ML estimates for possibly hypothetical materials (not first-principles results)

Calculations on Ca10(AsO4)6S (space group P-3) with ML-r²SCAN yield a hole polaron coupling constant (Froehlich alpha) of 14.3. Calculations on Gd8Si11 (space group Imm2) with ML-r²SCAN yield an imaginary part of the interband dielectric function at 2 eV of 19.7. Calculations on SrBrCl (space group Pnma) with ML-r²SCAN+rVV10 shifted to the HSE06 gap yield a direct absorption coefficient at 589 nm of 0.0 per μm. With ML-r²SCAN+rVV10, we obtain for La4SiP2S (space group I4/mmm) an abs. cross section per particle volume (small sphere in water, 400–700 nm) of 14.2 μm²/μm³. With ML-r²SCAN+rVV10, we obtain for NaRa2O (space group Cmme) a reflectance at a wavelength of 650 nm of 56.8 %. Calculations on NaIn2BiPt (space group I4mm) with ML-r²SCAN yield an average volume per atom of 25.4 A^3/atom. With ML-r²SCAN+rVV10, we obtain for C2/c Ta2O5(110) on I-42d CuGaSe2(101), fit 2 a dipole potential step across the interface of -0.72 eV. Calculations on ordered Cs0.5Na0.5Cd2TeAs (space group Cmcm) with ML-HSE yield a predicted min. direct gap (incl. SOC) of 1.06 eV.